# Output of a DFT surrogate for possibly hypothetical materials

Th3AgS9O2 in P31c by ML-r2SCAN => elastic anisotropy index Aᵁ 0.78